Estimated by a model fitted to DFT

[ML-predicted hybrid DFT (HSE06)] monoclinic Ga2O3, Ga_{i}–Ge_{Ga} center: binding energy (Ge_{Ga}^{•} + Ga_{i}^{•} → (Ge_{Ga}-Ga_{i})^{••}, energy cost of separating the pair) = -0.15 eV
[ML-predicted hybrid DFT (HSE06)] hexagonal GaN, Cl_{i}–As_{N} center: binding energy (n-type limit, EF = Ec, energy cost of separating the pair) = 0.25 eV